Machine-learned estimates follow: all values approximate what the named method would give, and none is a calculation or measurement. Some random noise has been added.

Density functional theory with estimated HSE06 puts the neutral complex binding energy for the nearest-neighbour configuration of a substitutional Fe atom and an extra Hf atom between lattice sites in silicon at 2.2 eV.
Question: For the Mo2C/SiGe(001) interface with substitutional Mg on the Si site (remark: an idealized interface), what is the dopant segregation energy in estimated r2SCAN? Answer: -2.5 eV.
Method: estimated r2SCAN; property: segregation energy per dopant atom; structure: a single vanadium interstitial at the boundary between Si(110) and a film of PtSn4 (remark: an idealized interface); value: -1.0 eV.
Method: estimated HSE06; property: binding energy; structure: the Au_B substitutional defect and Sr on the B sublattice in adjacent positions in the bulk hexagonal BN lattice (remark: all defects neutral); value: 1.7 eV.
Q: What is the estimated r2SCAN segregation energy (energy change on moving the dopant from inside the semiconductor to its most stable interface site) for the alpha-FeSi2/Ge(001) interface with interstitial Au (remark: an idealized interface)? A: -3.1 eV.
At the estimated r2SCAN level, the segregation energy (best interface site versus semiconductor bulk, negative values favour pile-up) for an interstitial Cu atom at the interface between Os and Si(110) (remark: an idealized interface) is -1.58 eV.
